In place of calculations or measurements, all entries below give a machine-learned model's estimate of what the named method would yield. Some random noise has been added.

System: substitutional W complexed with a Fe interstitial defect in germanium (Ge); functional: ML-estimated HSE; binding energy (energy released on pairing) for neutral defects: 2.01 eV.
Here the separation energy per unit area (after relaxation, impurity kept on the side that minimizes the energy) for Ta(110) bonded to TiAl-terminated Ti3AlN(001) with B at 7.4 atoms per nm² in between (remark: this method has passed no lab check, and failed one on pairs that react) is given by ML-estimated r²SCAN+rVV10 as 4.9 J/m^2.
With ML-estimated HSE, the vacancy-dopant cluster binding energy (amount by which the neutral cluster lies below all its isolated neutral parts) for a vacancy decorated with two B and two As on adjacent substitutional sites in diamond cubic Si (Fd-3m, cubic) is about 4.77 eV.
What does ML-estimated HSE give for the Eb for neutral defects (positive if bound) of the (Cl_{O} + Zn_{Zr}) complex in baddeleyite (zirconia)? about 5.6 eV.
In this work, the binding energy (positive means attraction) for neutral defects for Br_Se–Mo_i in 2H-WSe2 (#194) at the ML-estimated HSE level is 1.14 eV.
The ML-estimated r²SCAN data give the relaxed adhesion energy (work per area to split the interface, minimized over which surface keeps the impurity) for the Co(0001)/ScPO4(100) interface after the addition of N at 0.57 monolayer coverage (remark: not checked against measurements) as 0.3 J/m^2.
As for the CuPd(110)/YVO4(100) stack with C at a coverage of 0.21 ML between the layers (remark: not checked against measurements), the work of adhesion (energy per area to part the interface into relaxed surfaces, leaving the impurity where the energy is lower) with ML-estimated r²SCAN comes out at 0.57 J/m^2.
ML-estimated r²SCAN puts the best-site segregation energy for an extra Hf atom between lattice sites at the interface that SiGe(110) forms with Ru (remark: an idealized interface) at -4.1 eV.
At the ML-estimated r²SCAN level, the bulk-to-interface segregation energy for the Zn interstitial at the interface between Yb (fcc) and Ge(111) (remark: an idealized interface) is -2.66 eV.
We consider NiAl(110) on N-terminated ε-TaN-structured TaN(11-21) with 1.4e15 atoms/cm² of O where the two meet (remark: this method has passed no lab check, and failed one on pairs that react), for which the ML-estimated r²SCAN+rVV10 relaxed adhesion energy (work per area to split the interface, minimized over which surface keeps the impurity) is 2.7 J/m^2.
Property: interfacial segregation energy; system: a single Sb atom replacing Ge at the buried interface of Mo3Si-covered Ge(110) (remark: an idealized interface); ML-estimated r²SCAN value: -1.7 eV.
Our ML-estimated r²SCAN estimate of the segregation energy per dopant atom for the ZrGe/Si(100) interface with a substitutional B atom (remark: an idealized interface) is about -1.12 eV.
Our ML-estimated r²SCAN estimate of the relaxed separation energy per unit area for a film of Ru(0001) on Ta2O5(100) with 12.5 atoms/nm² of Cl at the interface (remark: not checked against measurements) is 0.3 J/m^2.
